Estimated by a model fitted to DFT

At the estimated r2SCAN+rVV10 level, ThS$_{2}$(100) covered by MoO$_{3}$(100) shows a work of separation W$_{sep}$ of 0.77 J/m^2.

According to estimated r2SCAN+rVV10, Sr$_{2}$ZnN$_{2}$(001) covered by Fe$_{3}$Si(100) (remark: this method failed a lab check: work of separation) has a work of separation W$_{sep}$ of 2.15 J/m^2.

According to estimated r2SCAN+rVV10, SiC(110) [F$\bar{4}$3m] covered by YAg(110) (remark: this method failed a lab check: work of separation) has a work of separation W$_{sep}$ of 2.82 J/m^2.

According to estimated r2SCAN+rVV10, CaAg(111) covered by Bi(0001) has a work of separation W$_{sep}$ of 0.93 J/m^2.

At the estimated r2SCAN+rVV10 level, Pd$_{3}$B(001) covered by LiPd(10$\bar{1}$0) shows a work of separation W$_{sep}$ of 2.94 J/m^2.

At the estimated r2SCAN+rVV10 level, MgS(100) covered by NbGe$_{2}$(0001) (remark: this method failed a lab check: work of separation) shows a work of separation W$_{sep}$ of 0.74 J/m^2.

At the estimated r2SCAN+rVV10 level, Cmc21 WP2(021) on I4/mcm Zr2Si(211) shows a work of separation W$_{sep}$ of 3.04 J/m^2.

At the estimated r2SCAN+rVV10 level, Mo$_{5}$Si$_{3}$(110) covered by CuS(0001) shows a work of separation W$_{sep}$ of 3.04 J/m^2.